Estimates from a network trained on simulations for possibly hypothetical materials (not calculations):

Within ML-r2SCAN+rVV10, rhombohedral CaMgC2O6(10-14)/monoclinic AlGa3N4(010) [wurtzite (11-20)] is found to have an interface dipole of -0.67 eV.